Surrogate-model predictions for possibly hypothetical materials (not first-principles results):

We ran ML-r2SCAN+rVV10 with HSE06 band edges on a film of Fm$\bar{3}$m RbF(100) on P4/nmm LaSF(001) and found that its valence band offset E$_v$(RbF) − E$_v$(LaSF) is -1.82 eV. When a film of R3m BaTiO$_3$(11$\bar{2}$0) on C2/m HgCdO$_2$(100) is calculated with ML-r2SCAN+rVV10 with HSE06 band edges, the valence band offset E$_v$(BaTiO$_3$) − E$_v$(HgCdO$_2$) is -0.58 eV. We ran ML-r2SCAN+rVV10 with HSE06 band edges on P4mm PbTiO3(100) on I-42m Cu2CdGeSe4(001) and found that its valence band offset E$_v$(PbTiO$_3$) − E$_v$(Cu$_2$CdGeSe$_4$) is -0.87 eV. When a film of Ibam SiSe$_2$(010) on Pmc2$_1$ ScAlN$_2$(010) [wurtzite (10-10)] is calculated with ML-r2SCAN+rVV10 with HSE06 band edges, the valence band offset E$_v$(SiSe$_2$) − E$_v$(ScAlN$_2$) is -1.39 eV. We ran ML-r2SCAN+rVV10 with HSE06 band edges on a film of Pa$\bar{3}$ RuSe$_2$(100) on P$\bar{4}$m2 CdZnTe$_2$(100) [zincblende (110)] and found that its valence band offset E$_v$(RuSe$_2$) − E$_v$(CdZnTe$_2$) is -0.47 eV. We ran ML-r2SCAN+rVV10 with HSE06 band edges on a film of P4$_2$/nmc ZrO$_2$(100) on I4/mmm Ca$_4$P$_2$O(001) and found that its valence band offset E$_v$(ZrO$_2$) − E$_v$(Ca$_4$P$_2$O) is -3.45 eV. When a film of Fddd RuAl$_2$(111) on F$\bar{4}$3m InSb(110) is calculated with ML-r2SCAN+rVV10 with HSE06 band edges, the valence band offset E$_v$(RuAl$_2$) − E$_v$(InSb) is 0.70 eV. When a film of P6$_3$mc InN(11$\bar{2}$0) on P$\bar{4}$m2 AlInAs$_2$(112) [zincblende (110)] is calculated with ML-r2SCAN+rVV10 with HSE06 band edges, the valence band offset E$_v$(InN) − E$_v$(AlInAs$_2$) is -0.84 eV.